Machine-learning estimates, not calculations

Ti3Se4 (10-10) [P63/m]/PbO (100) [Pbcm]
functional: surrogate r2SCAN+rVV10
remark: this method failed a lab check: work of separation
interfacial work of separation: 0.79 J m⁻²